These calculated values have been blurred a little, so none is exact.

For the Sn impurity occupying Si site 8 in the amorphous Ti₀.₆₂Si₀.₃₈ contact film on Si (sample 2, neighbouring atoms: 8 Ti and 1 Si), the approximate HSE06 + SOC shift of the electron barrier is 0.0 eV.
The predicted migration barrier (along [0 0 1]) for vanadium migration by the interstitial mechanism in Si3N4 (P63/m, β-phase, charge +2, unpaired electrons: 3), using approximate HSE06, is about 0.20 eV.
Approximate HSE06 predicts the transition level above valence band (+3/+1) for W on In's site next to interstitial H in bixbyite In2O3 (Ia-3) (remark: at or just beyond a band edge in HSE06) to be about 2.65 eV.
If approximate r²SCAN+rVV10 with HSE06 band edges is used for the 2D heterostructure Mg(OH)₂/PbFI, the resulting electron barrier from the lower sheet into the upper is about 3.37 eV.
With approximate dielectric-dependent hybrid + SOC, the electron barrier from the first layer into the second for the β-In₀.₅Al₀.₅GaO₃/β-In₀.₂₅Al₀.₇₅GaO₃ heterojunction grown on β-Al₀.₇₅In₀.₂₅GaO₃(001) is about 0.6 eV.
The activation energy of diffusion that approximate r²SCAN assigns to the Ni–vacancy pair moving on the Cu sublattice in fcc Cu (Fm3̄m) is about 2.06 eV.
Note that the approximate PBE0 transition level above valence band (+4/+2) for C on O's site next to C on O's site in alpha-Al2O3 (R-3c) (remark: C_O–C_O(+4) may not be converged; the host may rearrange around C_O–C_O(+4); a level of C_O–C_O may be missing) is about 1.70 eV.
When a F–vacancy defect pair (FO–VO) in theta-Al₂O₃ is treated with approximate HSE06, the transition level below conduction band (+1/0) is about 1.17 eV.
The entry for nitrogen occupying Ge or Si lattice sites at the interface of germanium on (111)-oriented silicon (1.95×10¹⁴ per cm²) (remark: another sort of site lies lower) records the approximate r²SCAN energy relative to the main interface site (in place of Si, in the interior of Si) as about 0.0 eV.
We report the approximate HSE06 binding energy (positive if they attract) (between neutral defects) for an Al–N defect pair (AlZn–NO) in zincite (ZnO) as about 1.8 eV.
Q: What is the approximate HSE06 binding energy (positive if they attract) (Se_As(+1) + Si_Ga(+1) → Se_As–Si_Ga(+2)) for Se on As's site next to Si on Ga's site in zinc-blende GaAs (F-43m)? A: about -0.36 eV.
For B in place of Ga or In at the interface of In0.5Ga0.5As on InP(001) (1.43×10¹⁴ per cm²), approximate r²SCAN gives the shift of the band offsets (In0.5Ga0.5As less InP) as about 0.0 eV.
